Surrogate-model predictions

Calculations on a pair made of a P dopant on a Zn site and a Zn vacancy defect in wurtzite ZnO (space group P6_3mc, hexagonal) with ML-predicted hybrid DFT (HSE06) yield a binding energy (positive if they attract) (Fermi level at the conduction band's bottom) of 1.63 eV.